1. a-CaO–SiO₂ (62 mol% CaO, 38 mol% SiO₂): ML-r²SCAN (remark: a learned potential made the glass) DC dielectric constant 10
2. a-Ge₂₄As₃₀Sb₇Se₃₉ (at.%): an ML model of a learned potential mass per unit volume 4.6 g cm⁻³
3. CsLaIn₂Cl₆ (R3): ML-r2SCAN+rVV10 effective mass of a hole (m*h) 4 m_e
4. amorphous Hf0.6Nd0.4O1.8 on InP: ML-r2SCAN with hybrid band edges (remark: a learned potential made the glass; this method failed a lab check; 4f levels left out) electron tunneling barrier 2.6 eV
5. Rb3Ce2PuSe6 (I-43m): ML-r2SCAN+rVV10 directionally averaged lattice thermal conductivity κl at room temperature for a monoisotopic composition (Peierls–Boltzmann equation, r2SCAN) 1.8 W/(m K)
6. Cs₂MnGeO₄ (Pc), (010) facet, from the bulk band edges: ML-r2SCAN+U ionization potential (IP) 3.4 eV
7. I4/mcm Hf2Ge(101) on P-62m SrAs(10-10): ML-r2SCAN+rVV10 (remark: this method failed a lab check) interfacial work of separation 1.9 J/m^2
8. crystalline Zr3Au on amorphous ZrO2 with 4.5 O/nm² between them: ML-r²SCAN (remark: a learned potential made the glass; this method failed a lab check) EWF 3.6 eV
9. Ac₂Be₄B₄O₁₃ (Imm2): ML-r²SCAN directionally averaged lattice thermal conductivity κl at room temperature for a monoisotopic composition (Peierls–Boltzmann equation, r2SCAN) 8 W/(m K)
10. PdCrSe₃ (Pm): ML-r2SCAN, quasi-harmonic to first order r²SCAN orientation-averaged coefficient of linear thermal expansion at room temperature 12 10⁻⁶/K
11. Ag₂S₂O₅ (Pm): ML-HSE high-frequency dielectric constant 3.3
12. CaZn2F6 (C2/m): ML-r²SCAN r2SCAN high-frequency relative permittivity 2.2